Neural-network predictions for materials that may not exist (not simulated directly)

ML-DFT-r2SCAN run on SrSc3Cu8 [P3m1] finished: 400–700 nm absorption cross section per volume of a sphere in water in the small-particle limit = 23 μm²/μm³
ML-DFT-r2SCAN run on rhombohedral Sc₃Zr₃TaN₈ [R-3m, No. 166] finished: Debye temperature TD = 725 K
ML-r2SCAN+rVV10 run on TiN(001)/zircon-structured ZrSiO₄(101) interface finished: interlayer distance at the interface = 2.1 Å
ML-r2SCAN+SOC run on Cd(SH)F [P212121] finished: magnitude of the valence-band spin splitting = 0.6 meV